Estimated by a model fitted to DFT

crystal & method & remark & interfacial work of separation [J m-2] \\
\hline
WC (10-10)/LiRhO2 (10-14) junction & ML-r²SCAN+rVV10 & this method failed a lab check: work of separation & 2.91 \\
BaO (100)/CaMgC2O6 (21-34) junction & ML-r²SCAN+rVV10 & - & 0.44 \\
Ti5Se4 (110)/Tl2PtCl6 (100) junction & ML-r²SCAN+rVV10 & this method failed a lab check: work of separation & 0.56 \\
Ge (100)/Ba2CaWO6 (110) junction & ML-r²SCAN+rVV10 & - & 1.34 \\
PdCu3 (110)/PrBr3 (10-11) junction & ML-r²SCAN+rVV10 & this method failed a lab check: work of separation & 0.74 \\
Ag3PSe4 (010)/AlP (111)A junction & ML-r²SCAN+rVV10 & - & 1.1 \\
V2AlC (0001)/NdSe (100) junction & ML-r²SCAN+rVV10 & - & 2.38 \\
Ce(001) on MgSiN2(100) (β-NaFeO2 structure) & ML-r²SCAN+rVV10 & this method failed its lab check & 2.13 \\
ScPd3 (100)/Pd20Te7 (01-12) junction & ML-r²SCAN+rVV10 & - & 3.25 \\
Ce(001) on YOF(0001) (rhombohedral oxyfluoride structure) & ML-r²SCAN+rVV10 & this method failed a lab check: a work of adhesion's change between two substrates & 0.77 \\
PtIn2 (111)/V3S (110) junction & ML-r²SCAN+rVV10 & - & 1.94 \\
InF3 (01-12)/LaYO3 (110) junction & ML-r²SCAN+rVV10 & - & 1.81 \\
SrNbO3 (010)/Pb (100) junction & ML-r²SCAN+rVV10 & - & 1 \\
TaB2 (0001)/CaI2 (0001) junction & ML-r²SCAN+rVV10 & this method failed a lab check: work of separation & 0.41 \\
Mo2C (111)/Ta3B2 (111) junction & ML-r²SCAN+rVV10 & - & 5.09 \\
Zn (0001) on an AlPO4 (10−12) substrate & ML-r²SCAN+rVV10 & this method failed a lab check: a work of adhesion's change between two substrates & 0.28 \\
P63/mmc AuSn(10-10) on P63/mmc Sr(10-10) & ML-r²SCAN+rVV10 & - & 1.92 \\
CoAl (110) on a tetragonal zirconia-type ZrO2 (101) substrate & ML-r²SCAN+rVV10 & this method failed a lab check: a work of adhesion's change between two substrates & 1.3 \\
P-6m2 TaN(10-10) on R-3m Sr2NI(10-14) & ML-r²SCAN+rVV10 & this method failed a lab check: work of separation & 0.73 \\
CaTi2O4 (021)/Ga (111) junction & ML-r²SCAN+rVV10 & - & 2.33 \\
SrWO4 (001)/tetragonal HfO2 (100) junction & ML-r²SCAN+rVV10 & - & 1 \\
TiSi (210)/Mo2C (010) junction & ML-r²SCAN+rVV10 & - & 4 \\
Ti5Si3 (10-10)/Cu2ZnGeS4 (001) junction & ML-r²SCAN+rVV10 & this method failed a lab check: work of separation & 2.93 \\
Nb3Ge (111)/Sr (10-10) junction & ML-r²SCAN+rVV10 & - & 1.94 \\
HfTe5 (010)/Al (100) junction & ML-r²SCAN+rVV10 & - & 0.45 \\
Sc (0001) on a LiCl (001) substrate & ML-r²SCAN+rVV10 & this method failed a lab check: a work of adhesion's change between two substrates & 0.58 \\
P41212 SiO2(100) on Pnma Ca3AsN(100) & ML-r²SCAN+rVV10 & - & 3.83 \\
Ca (110)/Hf3AlN (001) junction & ML-r²SCAN+rVV10 & - & 1.77 \\
Ru (0001)/Dy2O2Te (101) junction & ML-r²SCAN+rVV10 & this method failed a lab check: work of separation & 1.66 \\
Ir(001) on MoC(10−10) (tungsten carbide structure) & ML-r²SCAN+rVV10 & this method has passed no lab check, and failed one on pairs that react & 5.35 \\
CoAl (110)/La2Si2O7 (011) junction & ML-r²SCAN+rVV10 & this method failed a lab check: work of separation & 0.76 \\
Pm-3m NdZn(110) on Fd-3m Ca2Ta2O7(110) & ML-r²SCAN+rVV10 & this method failed a lab check: work of separation & 1.22 \\